Estimates from a network trained on simulations for real and hypothetical materials.

Mg24Cr7MoO48 (space group Cm) was studied in ML-r²SCAN, where its magnetic moment equals 0.014 μB/atom.